Estimated by a model fitted to DFT

formula, space group, system, functional, remark, result
monoclinic HfO2, P21/c, strontium atom occupying a hafnium site paired with substitutional tellurium on the oxygen sublattice, estimated HSE06, shallow levels aren't counted, ε(+4/+2) − E_V 1.52 eV
monoclinic ZrO2, P21/c, nearest-neighbour configuration of Nb on the Zr sublattice and Nb occupying one Zr site, ML-predicted HSE06, shallow levels aren't counted, transition level above valence band (-1/-2) 4.68 eV
"Hf0.5Zr0.5O2 in hafnia's polar orthorhombic form, with Hf and Zr in alternate (001) planes", -, Ca on Hf's site next to interstitial O, estimated HSE06, shallow levels aren't counted, (+2/0) level measured from the valence band maximum 0.87 eV
4H-SiC, P63mc, O_C-Sc_Si complex, surrogate HSE06, shallow levels aren't counted, (+1/0) level measured from the valence band maximum 2.52 eV
rock-salt MgO, -, single Cl atom replacing O with Li occupying one Mg site as its nearest neighbour, ML-HSE06, shallow levels aren't counted, +1/0 thermodynamic level (from VBM) 0.13 eV
h-BN, -, Nb on B's site next to Si on B's site, estimated HSE06, shallow levels aren't counted, (0/-1) level measured from the valence band maximum 3.83 eV
monoclinic Ga2O3, -, Mg_Ga-N_i pair, ML-estimated HSE06, shallow levels aren't counted, +2/+1 charge-state transition energy above the VBM 0.44 eV
α-quartz SiO2, -, H_i interstitial beside the O vacancy, ML-estimated HSE06, shallow levels aren't counted, +3/+1 thermodynamic level (from VBM) 1.3 eV